Machine-learning estimates, not calculations

According to estimated HSE06, substitutional Se on the O site next to an empty O lattice site in o-HfO2 in Pca21 has a binding energy (positive if they attract) (between neutral defects) of 0.6 eV.

At the estimated HSE06 level, a complex of F at a C site and a vacancy on the Si site in 3C-SiC in F-43m shows an equilibrium binding energy at the conduction band's bottom of 3.7 eV.